compound & symmetry & case & functional & result \\
\hline
monoclinic NiHf$_{11}$O$_{24}$ & P2 & for T = 300 K & ML-r2SCAN meta-GGA & isotopically pure lattice thermal conductivity 4.8 W/(m K) \\
monoclinic Na$_{2}$TeAtH$_{7}$Ir & C2/c & for T = 300 K & ML-r2SCAN+rVV10 & isotopically pure lattice thermal conductivity 0.82 W/(m K) \\
monoclinic Tl$_{3}$Al$_{7}$S$_{12}$ & P2$_{1}$ & for T = 300 K & ML-r2SCAN meta-GGA & isotopically pure lattice thermal conductivity 0.49 W/(m K) \\
tetragonal RaFe$_{2}$Se$_{4}$ & I4/m & for T = 300 K & ML-r2SCAN+rVV10 & isotopically pure lattice thermal conductivity 1.71 W/(m K) \\
CsNa2GeTe3 & P-1 & - & ML-r2SCAN meta-GGA & isotopically pure average lattice thermal conductivity at 300 K (r2SCAN, BTE) 0.34 W/(m K) \\
triclinic LiGaMo$_{2}$O$_{8}$ & P$\bar{1}$ & for T = 300 K & ML-r2SCAN+U & isotopically pure lattice thermal conductivity 1.45 W/(m K) \\
Cs3KCa2V4O14 & P-1 & at 300 K & ML-r2SCAN+U & isotopically pure lattice thermal conductivity 0.79 W/(m K) \\
trigonal Rb$_{3}$Zn$_{2}$MnF$_{9}$ & P$\bar{3}$m1 & for T = 300 K & ML-r2SCAN+U & isotopically pure lattice thermal conductivity 2.11 W/(m K) \\
orthorhombic BaPr$_{5}$GdW$_{2}$O$_{14}$ & Pbam & for T = 300 K & ML-r2SCAN+U & isotopically pure lattice thermal conductivity 2.39 W/(m K) \\
NaCrNiSbIrS6 & Pm & at 300 K & ML-r2SCAN meta-GGA & isotopically pure lattice thermal conductivity 2.75 W/(m K) \\
orthorhombic Sr$_{8}$Hg$_{3}$Ge$_{2}$P$_{10}$ & Fmm2 & for T = 300 K & ML-r2SCAN meta-GGA & isotopically pure lattice thermal conductivity 0.98 W/(m K) \\
triclinic PtTeBr$_{2}$ & P$\bar{1}$ & for T = 300 K & ML-r2SCAN+rVV10 & isotopically pure lattice thermal conductivity 2.38 W/(m K) \\